Estimates, from a fitted model

The ML-estimated transverse sound velocity of Ba0.2K0.8Fe2As2 is generally given as 2.50 km/s.